ML estimates for possibly hypothetical materials:

Crystal & Symmetry & Method & Bulk modulus of elasticity [GPa] \\
\hline
(CH$_4$)$_{12}$(CSe$_2$) & P$\bar{1}$, #2 & ML-r2SCAN+rVV10 & 11 \\
SnGeTe$_2$ & R$\bar{3}$m, #166 & ML-r2SCAN+rVV10 & 51 \\